Output of a DFT surrogate for real and hypothetical materials (not calculations)

compound & space group & system & theory & remark & result \\
\hline
orthorhombic Rh5Zn4Al & Pbam, orthorhombic & - & ML-r2SCAN & - & plasma frequency 6.09 eV \\
Ba2V7Cu2Pd2Pt3 & Cm & - & ML-r2SCAN & - & elastic shear modulus 33.4 GPa \\
tetragonal Lu2PdGa7 & P-4m2, tetragonal & - & ML-PBEsol, from the Fermi surface & - & mean plasma frequency 3.92 eV \\
cubic rhodium monoboride (RhB) & F-43m, cubic & - & ML-HSE06+D3 & without LO-TO splitting & highest phonon wavenumber at q = 0 (without LO–TO splitting) 606 cm^-1 \\
monoclinic lanthanum tantalate (LaTaO4) & P2/c, monoclinic & - & ML-r2SCAN & - & electronic dielectric constant 4.34 \\
rhombohedral LaGa2Fe6NO2 & R-3m, rhombohedral & - & ML-r2SCAN & - & elastic shear modulus 74 GPa \\
YTe contact on H-terminated diamond (110) & - & - & ML-r2SCAN with HSE06 band edges & this method failed a lab check & n-type Schottky barrier 4.67 eV \\
Mg (0001) on a corundum-type In2O3 (0001) substrate & - & - & ML-r2SCAN+rVV10 & this method failed a lab check & work of separation W_sep 2.16 J m-2 \\
CuMg15O16 & I4/mmm & - & ML-r2SCAN+U & without LO-TO splitting & highest phonon wavenumber at q = 0 (without LO–TO splitting) 623 cm^-1 \\
hexagonal V2AlB6 & P6/mmm, hexagonal & - & ML-r2SCAN & - & formation energy from the elements -0.51 eV/atom \\
Sr2VO2N2H & Pnma & - & ML-r2SCAN+D4 & - & elastic shear modulus 38.3 GPa \\
amorphous SiO2/HfO2 with a mixed-oxide dipole layer (50% Nd, 50% W) & - & - & ML-r2SCAN & a learned potential made the glass; this method failed a lab check; the HfO2 is largely crystalline & gate threshold voltage shift -0.352 V \\
Li7La6Pd6AgSn7 & R3 & - & ML-r2SCAN+rVV10 & - & formation energy from the elements -0.77 eV/atom \\
cubic Na6CoF8 & Fm-3m, cubic & - & ML-HSE06 & - & electronic dielectric constant 1.87 \\
monoclinic Th4PdS3 & P2/c, monoclinic & - & ML-HSE06 & - & estimated bandgap energy 0.00 eV \\
junction between GaP0.1875As0.8125 and Ga0.25Al0.75As, pseudomorphic on GaAs(001) & - & - & ML-HSE06 + spin-orbit coupling & this method failed a lab check & valence-band edge of the first layer above that of the second layer 0.38 eV \\
NbRe3P2O18 & P-4 & - & ML-r2SCAN, averaged at 300 K, over all directions & - & direction-averaged hole mass 12.9 m_e \\
amorphous Zr0.92Mg0.08Ox & - & - & ML-r2SCAN with HSE06's shift & a learned potential made the glass; this method failed a lab check & estimated Tauc gap 5.10 eV \\
Sr3Y2Bi3 & P63/mcm & (0001) surface & ML-RPBE & - & DFT (RPBE) adsorption energy for C* 2.44 eV \\
tetragonal Nb3Mo2Ru & P4/mmm, tetragonal & - & ML-r2SCAN & - & plasma frequency 5.59 eV \\
Ba (110) on an Al-terminated Ti3AlC2 (0001) substrate & - & - & ML-r2SCAN+rVV10 & this method failed a lab check & work of separation W_sep 1.48 J m-2 \\
amorphous SiO2/HfO2 with an oxide layer of 50% Ca and 50% V & - & - & ML-r2SCAN & a learned potential made the glass; this method failed a lab check; the HfO2 is largely crystalline & gate threshold voltage shift -0.462 V \\
monoclinic Y2MgSiO6 & P21/c, monoclinic & - & ML-r2SCAN+U & - & conduction-band effective mass 1.74 m_e \\
tetragonal Zn3FeN4 & I-42m, tetragonal & - & ML-HSE06 & - & estimated bandgap energy 0.68 eV \\
Ba4Ta2O9 (0001)/SrMg2Sb2 (0001) interface & - & - & ML-r2SCAN+rVV10 with HSE06 band edges & - & valence-band edge of the film above that of the substrate -3.26 eV \\
monoclinic Ca2YNbO6 & P21/c, monoclinic & - & ML-r2SCAN & - & low-frequency dielectric constant 36.6 \\
Ba5AuZn4 & I4/m & (110) surface & ML-r2SCAN & - & surface formation energy 0.45 J m-2 \\
orthorhombic MgSnSbP & I212121, orthorhombic & - & ML-GW (G0W0@HSE06) & - & estimated bandgap energy 1.40 eV \\
triclinic Mg8SnGe7As12P4 & P1, triclinic & Sn_Mg defect & ML-r2SCAN+rVV10 with HSE06 band edges & further charges may be stable & donor level (+/0) above E_v 1.29 eV \\
a-HfO2/Ni3Tc interface & - & - & ML-r2SCAN & a learned potential made the glass; this method failed a lab check & EWF 4.31 eV \\
orthorhombic Sc6CoNi2 & Immm, orthorhombic & - & ML-r2SCAN & - & electron-phonon resistivity at 300 K 180 μΩ cm \\
Na2CuVF7 & Pnma & - & ML-r2SCAN+U & - & conduction-band effective mass 7.3 m_e \\